Q: What does ML-DFT (r2SCAN) give for ThAlSi2 (P-3m1)?
A: The θ_Debye is 318 K.

Q: What does ML-DFT (r2SCAN) give for HfRh2Pt (P4/mmm)?
A: The elastic constant C11 is 383 GPa.

Task: estimate the ML-r2SCAN+rVV10 result for RbIBrF (Fm-3m).
Answer: predicted smallest same-k valence-to-conduction gap with SOC 1.97 eV

Task: estimate the ML-DD-r2SCANH result for monoclinic Al1 Cd1 F5 (No. 8).
Answer: bandgap difference (lowest direct − fundamental, DD-r2SCANH) 0.141 eV

Task: estimate the ML-DFT (r2SCAN) result for monoclinic Ge1 P1 Rh2 (No. 14).
Answer: reflectivity (550 nm) 51.2 %

Q: What does ML-DFT (r2SCAN) give for monoclinic Ag2 O7 V2 (No. 15)?
A: The elastic constant C66 is 16.5 GPa.

Task: estimate the ML-hybrid DFT (HSE06) result for orthorhombic Ca1 Cl3 Cs2 F1 (No. 71).
Answer: predicted smallest same-k valence-to-conduction gap with SOC 6.74 eV

Q: What does ML-DFT (r2SCAN) give for tetragonal Hf1 Rh1 Se1 (No. 129)?
A: The cV(298 K) is 0.197 J/(g K).